Estimates, from a fitted model

compound | ML-estimated E_g [electron volts]
Cd2InAgGeSe6 | 1.52
RbSb(SO₄)₂ | 4.62
LiLaSiSe₄ | 2.77
Ca₃.₇Yb₀.₃Sb₃ | 0.88
HoAl₂.₂₅Fe₀.₇₅Ga₄O₁₂ | 3.24
BaHgSnSe₄ (Ama2, no. 40) | 2.21
Cd₆NiSnAs₆ | 0.48
MnCu₂O₂ | 2.10
Cs2ZnO2 | 3.82
La₂Pt₂S₅ | 1.26
Ba₀.₇₅Sr₀.₂₅NbNO₂ | 2.01
Sc₂PbSe₄ (Pnma, no. 62) | 1.12
Eu₂NiPtO₆ | 1.69
AlCoO₃ | 2.43
La2Ga0.297Sc0.033SbS5 | 1.84
Br₁₁O₅ | 2.04
Sr0.08Ba0.92O2 | 3.86
cesium magnesium triiodide | 4.77
Ba₂ZnCrO₆ | 1.74
Cr2S0.9O2.1 | 2.05
HgSc₂Se₄ | 1.01
Rb₃FeN₂ | 0.96
La1.11Bi0.89S3 | 1.04
Ge₀.₆Ti₀.₄O₂ | 3.43
KNbSe₁.₅S₀.₅O₇ | 3.83
Pb₀.₈Sn₀.₂Se₀.₂₃Te₀.₇₇ | 0.10
Cu₀.₆₄₅Ga₀.₆₁₅Sn₀.₁₁₄Si₀.₂₆₆Te₂ | 0.88
Ba₃As₃ClO₁₀ | 4.87
Ca₂Fe₀.₀₅Mn₀.₉₅Ag₁.₈₆Se₂O₂ | 1.37
InAlSe₃ | 2.33
Bi₁.₉₆Sc₀.₀₄Te₃ | 0.20
ScAgSnS₃ | 1.36